Estimated by a model fitted to DFT

Pm-3m HoTl(100) on Fm-3m ThGe(100) was studied in ML-r²SCAN+rVV10, where its work of separation (WoS) equals 2.13 J/m². a film of Li(100) (Im-3m) on Sr3GeO(100) (Pnma) was studied in ML-r²SCAN+rVV10 (remark: this method failed a lab check: work of separation), where its work of separation (WoS) equals 0.88 J/m². a film of CoSi2(111) (Fm-3m) on NbSi2(0001) (P6_222) was studied in ML-r²SCAN+rVV10, where its work of separation (WoS) equals 3.02 J/m². Within ML-r²SCAN+rVV10, a film of YPd3(110) (Pm-3m) on Ir(110) (Fm-3m) is found to have a work of separation (WoS) of 3.86 J/m².